Estimates, from a fitted model

Table. ML-estimated band gap [eV].
Mn0.05La0.95F3: 5.61
Ca2AsSbSe5: 1.30
EuHgGeS4: 2.35
Ge0.8Si0.2O2: 5.52
CuGa0.38Al0.62O2: 2.95
Rb4PbSe3: 2.00
Pd0.92Zn0.08Se2: 0.71
Ga1.72In0.28CsS3.5: 3.26
Cs1.41Gd2Ag2.59Se5: 1.87
La2SeO6: 4.61
Rb2ZrCl4F2: 5.08
CsH4N3Sn: 2.87
GaSb0.7As0.3 (I-42d, no. 122): 0.73
Pb0.35Sn0.65Se: 0.21
Ca5Fe0.7B2.3O9F: 3.46
Ni0.98Se0.02O: 3.71
CdSe0.04Te0.96: 1.45
KAl5Cd4O12: 3.65
CuNbO2: 1.19
KHgAsS3: 2.31
GaSnS2 (I4/mcm, no. 140): 1.47
CdAl1.3Ga0.7S4: 3.75
MgC0.86F0.14: 2.31
Ca2In2SiGeP6: 1.73
Co0.96Ca0.04TeO4: 2.49
As0.02P0.98: 0.46
CsSn0.42Ge0.58Br3: 2.05
CsPr0.1Gd0.9MgTe3: 2.36
CsFe1.8Ni0.2Se3: 0.51
RbPr2AgS3.2O0.8: 2.27
Cu3IrH6 (Pnma, no. 62): 2.33
La20Mo11.4Al0.6Cl4O63: 3.09